Learned estimates of DFT results.

[ML-r2SCAN] monoclinic B7CsH2O12(101) surface (C2/c, No. 15): ionization energy = 7.00 eV
[ML-r2SCAN] triclinic Hf4LuMn15O39Tl (P1, No. 1): bulk modulus = 146 GPa
[ML-r2SCAN] melt-quenched amorphous Sr39Li26Sb11Te24 (at.%) (remark: a learned potential made the glass): static dielectric constant = 15.8
[an ML model of a learned potential] amorphous Y57Si36Al7 oxide: density = 4.14 g/cm³
[ML-r2SCAN] amorphous Zn42Ga24Sn19Sc15 oxide (remark: a learned potential made the glass): static dielectric constant = 14.3
[ML-r2SCAN] melt-quenched amorphous W53Cu37N10 (at.%) (remark: a learned potential made the glass): density = 14.91 g/cm³
[ML-HSE06] MnAs2O6 (C2/m): electronic permittivity = 3.69
[ML-r2SCAN] tetragonal RuTh2(111) surface (P4/nbm, No. 125): work function = 3.13 eV
[ML-r2SCAN+rVV10] monoclinic Ge3S2Sc17Se15 (C2/m, No. 12): energy of formation = -1.85 eV/atom
[ML-r2SCAN] rhombohedral Ag2Ca2Zn15 (R-3m, No. 166): estimated band gap = 0.00 eV
[ML-r2SCAN+D4] monoclinic InO6SbZn2 (C2/c, No. 15) (remark: without LO-TO splitting): top optical phonon = 720 cm-1
[ML-r2SCAN with HSE06 band edges] InP(100) contacted by W5Si3 (remark: this method failed a lab check): electron barrier = 0.38 eV
[ML-r2SCAN] tetragonal C5Ta4 (I4/m, No. 87): phonon-limited resistivity at 300 K = 34.1 μΩ cm
[ML-r2SCAN] LaB6 on c-BN(001): interface energy = 4.20 J/m²
[ML-r2SCAN+U] tetragonal O7W2Y2 (I4_1/a, No. 88): mean linear thermal expansion at 300 K = 8.4 ppm/K
[ML-r2SCAN] orthorhombic CsLiNpSe3 (Cmcm, No. 63): electronic permittivity by r2SCAN = 5.51